Estimates for ideal, clean interfaces

According to estimated r2SCAN+rVV10, R-3m Ba2NF(0001) on I4/mmm Rb2HgO2(001) has a work of separation of 0.2 J/m².